Estimated by a model fitted to DFT

## orthorhombic vanadium monoboride (111)/tetragonal Ti₅Se₄(110)
ML-estimated r2SCAN+rVV10 results
work of separation: 2.1 J/m2

## orthorhombic copper antimony disulfide (100)/monoclinic aluminum niobate (201̄)
ML-estimated r2SCAN+rVV10 results
work of separation: 0.5 J/m2

## cubic iron rhodium (100)/orthorhombic V₂MoO₈(010)
ML-estimated r2SCAN+rVV10 results
remark: this method failed a lab check: work of separation
work of separation: 3.7 J/m2

## hexagonal LiPd(101̄0)/orthorhombic lanthanum lutetium oxide (100)
ML-estimated r2SCAN+rVV10 results
remark: this method failed a lab check: work of separation
work of separation: 1.4 J/m2

## P4/nmm NdOCl(001) on Pnnm Bi2O2S(110)
ML-estimated r2SCAN+rVV10 results
work of separation: 0.3 J/m2

## orthorhombic Hf₃AlN(010)/orthorhombic lanthanum gallate (100)
ML-estimated r2SCAN+rVV10 results
remark: this method failed a lab check: work of separation
work of separation: 3 J/m2

## gold(001) on a C49-type titanium disilicide (010) substrate
ML-estimated r2SCAN+rVV10 results
remark: this method has passed no lab check, and failed one on pairs that react
work of separation: 2.8 J/m2

## Cc Cu2GeS3(010) on Pnma Ca2GeO4(010)
ML-estimated r2SCAN+rVV10 results
work of separation: 1.1 J/m2

## monoclinic vanadium tetrasulfide (111̄)/trigonal titanium disulfide (0001)
ML-estimated r2SCAN+rVV10 results
work of separation: 0.3 J/m2

## gold(001) on a hafnium disilicide (111) substrate
ML-estimated r2SCAN+rVV10 results
remark: this method has passed no lab check, and failed one on pairs that react
work of separation: 2.4 J/m2

## α-B₆O(011̄2)/cubic lanthanum nitride (100)
ML-estimated r2SCAN+rVV10 results
work of separation: 2.4 J/m2

## cubic cobalt monosilicide (100)/orthorhombic barium zinc fluoride (010)
ML-estimated r2SCAN+rVV10 results
remark: this method failed a lab check: work of separation
work of separation: 0.5 J/m2

## cubic Ca₃SnO(110)/tetragonal barium trisulfide (001)
ML-estimated r2SCAN+rVV10 results
work of separation: 1.8 J/m2

## niobium(110) on a Re-ended rhenium diboride (0001) substrate
ML-estimated r2SCAN+rVV10 results
remark: this method has passed no lab check, and failed one on pairs that react
work of separation: 5.4 J/m2

## bcc chromium(110)/hexagonal Zr₃Al₃C₅(0001)
ML-estimated r2SCAN+rVV10 results
work of separation: 2.6 J/m2

## cubic LaNi₂(110)/hexagonal aluminum diboride (0001)
ML-estimated r2SCAN+rVV10 results
work of separation: 3.7 J/m2